formula; space group; system; method; remark; result
monoclinic Hf6H6CdN8O4; C2/c; -; ML-r²SCAN with spin–orbit coupling; -; spin-orbit-induced spin splitting in the conduction band 0.0 meV
Fe(110) in contact with CoSi(001); -; -; ML-r²SCAN+rVV10; this method failed a lab check; Young's contact angle 65 deg
monoclinic KRb3Bi2O5; Cm; -; ML-r2SCAN meta-GGA; -; V/N 23.6 Å3/atom
tetragonal HfLaSe; P4/nmm; -; ML-r²SCAN+rVV10; -; DFT+SOC formation energy -1.25 eV/atom
hexagonal gallium monophosphide(11-20) surface; P63mc; -; ML-r2SCAN meta-GGA; -; estimated band gap at the surface 1.57 eV
cubic Pm4C3; I-43d; hafnium-for-promethium substitution, in the growth that favours it most; ML-r²SCAN with HSE06 band edges; further charges may be stable; formation energy in the +1 charge state with the Fermi level at the valence band maximum 0.37 eV
monoclinic NaPN2; C2/c; -; ML-r²SCAN shifted to the HSE06 gap; -; refractive index nc at 589 nm 1.89
tetragonal Sc5CaAu4; P4/mmm; -; ML-r2SCAN meta-GGA; -; average speed of sound 2.33 km/s
tetragonal TiRu5Al4; P4/mmm; -; ML-r2SCAN meta-GGA; -; stiffness coefficient c33 378 GPa
tetragonal MgHfCo3; I4mm; -; ML-r2SCAN meta-GGA; -; DFT+SOC formation energy -0.04 eV/atom
monoclinic Ba2SiTe2Se2; P21/m; -; ML-r²SCAN+rVV10; -; stiffness coefficient c33 55 GPa
tetragonal ScSi2TaO8; I-4m2; -; ML-r2SCAN meta-GGA; -; maximum longitudinal piezoelectric voltage coefficient g33* 15 mV m/N
cubic Lu2PbO4; Fd-3m; -; ML-r2SCAN meta-GGA; -; crystal binding energy relative to isolated atoms 6.25 eV/atom
amorphous Si–Sb–Te–Se (8 at.% Si, 14 at.% Sb, 65 at.% Te and 13 at.% Se); -; -; ML-r²SCAN+rVV10; a learned potential made the glass; mean bond length 2.729 Å
NiBi6Ir3Rh6W2; Imm2; -; ML-r2SCAN meta-GGA; -; estimated Eg^SOC 0.00 eV
tetragonal Mg4RuAl8Sn3As16; I-4m2; -; ML-HSEsol; -; magnetic moment 0.000 μB per atom